Estimates from a network trained on simulations for known or invented materials (not first-principles results).

When Pb15SnO17 (#25) is calculated with ML-r²SCAN+rVV10 and r²SCAN, the highest thickness-shear piezoelectric coupling K² is 0.4 %.
When Na4BeAl10H14 (#20) is calculated with ML-DFT (r2SCAN), the highest thickness-shear piezoelectric coupling K² is 0.4 %.